ML estimates

Compound, Space group, System, Theory, Remark, Result
Hf₂Mn₃Ge₄Bi₃C₃, #25, -, ML-r²SCAN+rVV10, -, density of states at the Fermi level 0.294 per eV per atom
Bi₂BrNO₈, #13, -, ML-r²SCAN, -, linear birefringence 0.166
PaSc₃Cs₃Se₈, #166, -, ML-r²SCAN+rVV10 and r²SCAN, -, α_h 6.3
GaLa₃, #63, -, ML-r²SCAN, -, daylight transmission at 10 nm thickness 18.0 %
SnIn₂Ba₅, #123, -, ML-r²SCAN, -, phonon free energy F_ph(600 K) -296 meV atom⁻¹
Ba2Bi3Zn2, C2/m, -, ML-r²SCAN, -, C66 20.7 GPa
GaCuV₂, #99, -, ML-r²SCAN, -, energy width of the spin-wave spectrum 495 meV
Zn₂CoTi, #59, -, ML-r²SCAN, -, interband ε_2 at 2 eV 24.5
SnRhCoMn, #216, -, ML-r²SCAN, -, transverse contraction ratio 0.309
"Si–La–B–O–N glass (27.7 at.% Si, 7.8 at.% La, 3.5 at.% B, 37.8 at.% O and 23.1 at.% N)", -, -, ML-r²SCAN+rVV10, a learned potential made the glass, average coordination number of the cations 4.46
Ag₂SrSiS₄, #23, "nitrogen-on-sulfur substitution (N_S), growth conditions giving the lowest defect formation energy", ML-r²SCAN with HSE06 band edges, further charges may be stable, "E_f(q = -1, E_F = E_VBM) 2.90 eV"
C12A7, #82, -, ML-r²SCAN, -, predicted E_g^dir (with SOC) 2.05 eV
GaPd₂YSi, #129, -, ML-r²SCAN, -, longitudinal elastic wave velocity (v_l) 4.94 km s⁻¹
GdNaK₂F₆, #225, -, ML-r²SCAN, -, saturation magnetization 0.461 T
Al₃Au₂PtZrTi₂, #38, -, ML-r²SCAN, -, lightness (L*) 77.1
MgFeC₂O₆, #2, -, ML-r²SCAN+U and HSE06, -, α_el 8.6 Å³ per formula unit
Na2Cu3Ti4O12, P-1, -, ML-r²SCAN, -, linear pressure coefficient of E_g -5 meV/GPa
Ta2O2Se2S, R-3m, -, ML-r²SCAN+rVV10 shifted to the HSE06 gap, -, n_o(589 nm) 3.75
SiAg2AsSn4, I222, -, ML-r²SCAN, -, ρ_calc 6.67 g/cm^3
GaSrNa₂SbO₇, #8, -, ML-r²SCAN shifted to the HSE06 gap, -, photon energy at which the direct absorption coefficient reaches 10 μm⁻¹ 5.33 eV
P63/mmc Hf(0001) on I-42d CdSnP2(110), -, -, ML-r²SCAN+rVV10 with HSE06 band edges, this method failed a lab check, E_F − E_v at the interface 1.02 eV
Ag₂NaSbBr₄Cl₂, #15, -, ML-r²SCAN+rVV10, -, energy of the next conduction band above the lowest one 0.26 eV
Ir₁₂Mn₃V, #2, -, ML-r²SCAN, -, root-mean-square Fermi velocity 2.70 ×10⁵ m/s
Pmmn Cu3Al(001) on F-43m CuCl(110), -, -, ML-r²SCAN+rVV10, -, shortest nearest-neighbour distance across the interface 2.31 Å
AlSc₂BiO₆, #2, -, ML-r²SCAN, -, predicted volume deformation potential of the minimum direct band gap 0.03 eV
Fd-3m PrPt2(100) on Fm-3m MgO(100), -, -, ML-r²SCAN+rVV10 with HSE06 band edges, this method failed a lab check; 4f levels left out, E_F − E_v at the interface 3.70 eV
Ta₄Ca₃O₁₂, #204, -, ML-r²SCAN, -, daylight transmission at 10 nm thickness 97 %
NiZnMg₄Te₂O₁₂, #1, -, ML-r²SCAN, -, predicted volume deformation potential of the minimum direct band gap -3.93 eV
Co₃Cu₂, #187, -, ML-r²SCAN, -, interband ε_2 at 2 eV 21.3
Ba2AgSn5Pd4Pt6, P21/m, -, ML-r²SCAN, -, root-mean-square Fermi velocity 4.97 ×10⁵ m/s
Ag₂Pd₆P, #225, -, ML-r²SCAN, -, average interband ε₂ between 800 and 2500 nm 38.7
Zn₃SiAs₂S₂, #115, -, ML-r²SCAN, -, transverse contraction ratio 0.269